Sm₃Zr₄B₂W in Pbam
functional: ML-DFT (r2SCAN)
bulk modulus: 85 GPa

Ca₅Zn₈O₁₃ in R3m
functional: ML-r2SCAN+U
bulk modulus: 119 GPa

Ba24Lu9Cu2Pd13 in P4/nmm
functional: ML-r2SCAN+rVV10
bulk modulus: 19.7 GPa

CoNbO₄ in I4₁md
functional: ML-DFT (r2SCAN)
bulk modulus: 237 GPa

CoAl₃O₆ in Pc
functional: ML-DFT (r2SCAN)
bulk modulus: 260 GPa

Dy₅Au₂Bi in I4/mcm
functional: ML-DFT (r2SCAN)
bulk modulus: 68 GPa

SrCl₂F₈ in I-4
functional: ML-DFT (r2SCAN)
bulk modulus: 23.5 GPa

NiRhGe₂ in P2₁/m
functional: ML-DFT (r2SCAN)
bulk modulus: 163 GPa